Surrogate-model predictions

crystal & symmetry & case & method & remark & result \\
\hline
bixbyite In2O3 & - & Hf on In's site next to a vacancy of In & estimated HSE06 & shallow levels aren't counted & ε(+2/+1) − E_V 0.49 eV \\
diamond cubic Si & Fd-3m & Ag on Si's site next to interstitial vanadium (V, which isn't a vacancy) & ML-hybrid DFT (HSE06) & shallow levels aren't counted & (1+/0) CTL above the VBM 0.3 eV \\
θ-Al2O3 & C2/m & complex of the In-on-Al substitution and interstitial Cr at nearest-neighbour separation & estimated HSE06 & shallow levels aren't counted & thermodynamic charge transition level (+3/+2) from the valence band 0.96 eV \\
cubic Y2O3 & Ia-3 & interstitial Na atom paired with W occupying one Y site at nearest-neighbour distance & ML-HSE06 & shallow levels aren't counted & +1/0 charge-state transition energy above the VBM 4.7 eV \\
wurtzite AlN & - & substitutional Ga on the Al site paired with Te on the N sublattice at nearest-neighbour distance & ML-predicted HSE06 & shallow levels aren't counted & energy of the +2/+1 transition above the valence band top 0.6 eV \\
monoclinic ZrO2 & P21/c & Re substituting for Zr in the first coordination shell of Ge at a site normally held by Zr & ML-HSE06 & shallow levels aren't counted & -3/-4 ionization level above the VBM 5.19 eV \\
hexagonal BN & - & 1NN complex of Zn substituting for B with Fe at an interstitial site & ML-estimated HSE06 & shallow levels aren't counted & 0/-1 thermodynamic level (from VBM) 4.62 eV \\
zinc-blende ZnSe & F-43m & C_Se-Cu_Zn complex & ML-predicted HSE06 & shallow levels aren't counted & +1/-1 charge-state transition energy above the VBM 0.62 eV \\
monoclinic HfO2 & P21/c & complex of Y substituting for Hf and one Li atom in place of a host Hf atom at nearest-neighbour separation & ML-HSE06 & shallow levels aren't counted & -2/-4 charge-state transition energy above the VBM 2.13 eV \\
zinc-blende InP & - & substitutional As on the In sublattice paired with a Sn atom occupying an In site & ML-HSE06 & shallow levels aren't counted & (+2/+1) level measured from the valence band maximum 0.54 eV \\
diamond (C) & - & V_C defect paired with substitutional Se on the C site at nearest-neighbour distance & ML-predicted HSE06 & shallow levels aren't counted & thermodynamic -1/-2 level above the valence band 4.71 eV \\
hafnon, HfSiO4 & - & substitutional Na on the Si sublattice next to a Ta atom occupying a Hf site & surrogate HSE06 & shallow levels aren't counted & E(-1/-2) − E_VBM 2.22 eV \\